Estimates for ideal, clean interfaces

Crystal  Functional  Remark  Result
Ca(001) on YF3(111) (β-YF3 structure)  ML-estimated r²SCAN+rVV10  this method failed a lab check: a work of adhesion's change between two substrates  interface separation energy 1.01 J m-2
NbAs(101) [I41md]/Fe3Si(111) [Fm-3m] stack  ML-estimated r²SCAN+rVV10  -  work of separation per unit area 3.62 J m-2